Approximate values: calculated results with some random noise added.

[approximate r2SCAN with HSE06 band edges] The E_F − E_v at the interface for the V2C–N-terminated diamond(001) interface (remark: this method failed its lab check) is 1.9 eV.
If you need the E_F − E_v at the interface for monolayer PtS2 on TiSe2 (remark: this method failed a lab check: a barrier's change between two contacts, against spectra), approximate r2SCAN+rVV10 with HSE06 band edges gives 1.81 eV.
Our approximate r2SCAN with HSE06 band edges estimate of the E_F − E_v at the interface for the Ta5Si3–3C-SiC(110) interface (remark: this method failed its lab check) is about 1.3 eV.
Note that the approximate r2SCAN with HSE06 band edges E_F − E_v at the interface for the ScRh3–BeTe(001) interface (remark: this method failed its lab check) is about 1.15 eV.
The E_F − E_v at the interface obtained with approximate r2SCAN+rVV10 with HSE06 band edges for the tetragonal TiAl(101)/tetragonal SrCu2O2(100) contact (remark: this method failed a lab check: a barrier's change between two metals on one substrate) is about 2.06 eV.
Based on approximate r2SCAN with HSE06 band edges, the E_F − E_v at the interface for the Pd–H-terminated diamond(110) interface (remark: this method failed its lab check) is estimated at 0.25 eV.
For reference, the approximate r2SCAN with HSE06 band edges E_F − E_v at the interface for the Tl–Ga2AsP(001) interface (remark: this method failed a lab check: a barrier's change between two contacts on one III–V crystal; this method failed a lab check: a barrier's change between two nitrides or other such compounds on Si or Ge) is 0.3 eV.
For the E_F − E_v at the interface of the Ru(10-11)/1L-SnSe junction (remark: the sheet didn't stay whole; this method failed a lab check: a barrier's change between two contacts, against spectra), approximate r2SCAN+rVV10 with HSE06 band edges yields about 0.78 eV.
For the orthorhombic Ni3B(001)/Ruddlesden-Popper Ba2ZrS4(001) contact (remark: this method failed a lab check: a barrier's change between two metals on one substrate), the E_F − E_v at the interface expected from approximate r2SCAN+rVV10 with HSE06 band edges is 2.57 eV.
Within the approximate r2SCAN+rVV10 with HSE06 band edges approximation, the E_F − E_v at the interface for monolayer WS2 on Nb(100) (remark: the sheet didn't stay whole; this method failed a lab check: a barrier's change between two contacts, against spectra) takes the value 2.04 eV.
Approximate r2SCAN with HSE06 band edges predicts the E_F − E_v at the interface for the HfNi2Ga–In2AsP(110) interface (remark: this method failed its lab check) to be 0.85 eV.
Checked the approximate r2SCAN+rVV10 with HSE06 band edges E_F − E_v at the interface for Pnma PdSi(111) on I-4 BAsO4(100) (remark: this method failed a lab check: a barrier's change between two metals on one substrate) and got 5.44 eV.
Note on a film of NbSn on amorphous HfSiO4 (remark: a learned potential made the glass; doubtful): E_F − E_v at the interface with approximate r2SCAN with HSE06 band edges is 4.23 eV.
At the approximate r2SCAN+rVV10 with HSE06 band edges level, the E_F − E_v at the interface for the cubic RhSi(110)/orthorhombic LaYO3(100) contact (remark: this method failed a lab check: a barrier's change between two metals on one substrate) is 4.06 eV.
The E_F − E_v at the interface for HfB2 on GaN(10-10) (remark: this method failed its lab check), according to approximate r2SCAN with HSE06 band edges, is 2.59 eV.
As for the LaSi–Si(110) interface, with segregated Pd (remark: this method failed its lab check), the E_F − E_v at the interface with approximate r2SCAN with HSE06 band edges comes out at about 0.6 eV.
The short answer is that the approximate r2SCAN with HSE06 band edges E_F − E_v at the interface for PtTe2 on GaN(000-1) (remark: this method failed its lab check) is about -0.37 eV.
